crystal & space group & case & theory & E_f [eV] \\
\hline
Mg3Sb4O6F6 & P21 & neutral Mg vacancy, Mg-rich & ML-r²SCAN & 9.23 \\
orthorhombic La2S3 & Pnma, #62 & neutral V_S center, under sulfur-rich conditions & ML-r²SCAN & 3.41 \\
Co3NbO8 & Cc & neutral Co vacancy, Co-rich & ML-r2SCAN+U & 5.49 \\
monoclinic BaAgSn2S6 & C2/c, #15 & neutral V_S center, under sulfur-rich conditions & ML-r²SCAN & 0.20 \\
cubic CuFe2Se4 & Fd-3m, #227 & neutral V_Cu center, under copper-rich conditions & ML-r²SCAN & 0.97 \\
monoclinic Li7Mg5 & C2/m, #12 & neutral V_Mg center, under magnesium-rich conditions & ML-r²SCAN & 0.76 \\
trigonal BiCrTeO6 & P-31c, #163 & neutral V_Cr center, under chromium-rich conditions & ML-r2SCAN+U & 8.58 \\
Cs4TeO5 & I4 & neutral O vacancy, O-rich & ML-r²SCAN & 1.74 \\
MgZnS2 & Pmc21 & neutral Mg vacancy, Mg-rich & ML-r2SCAN+rVV10 & 6.27 \\
orthorhombic YPd2Co2 & Fddd, #70 & neutral V_Y center, under yttrium-rich conditions & ML-r²SCAN & 3.90 \\
HfRh4 & Immm & neutral Rh vacancy, Rh-rich & ML-r²SCAN & 1.70 \\
orthorhombic MgSc6AlIn & Cmmm, #65 & neutral V_In center, under indium-rich conditions & ML-r²SCAN & 3.15 \\
Pd9Zn3H & P21/c & neutral Zn vacancy, Zn-rich & ML-r²SCAN & 2.49 \\
Ti4Al3C6 & P63/mmc & neutral C vacancy, C-rich & ML-r²SCAN & 0.91 \\
monoclinic SrVNi3SnO8 & P2, #3 & neutral v_O center, under oxygen-rich conditions & ML-r2SCAN+U & 3.89 \\
cubic Hf3Mg & Pm-3n, #223 & neutral V_Hf center, under hafnium-rich conditions & ML-r²SCAN & 2.36 \\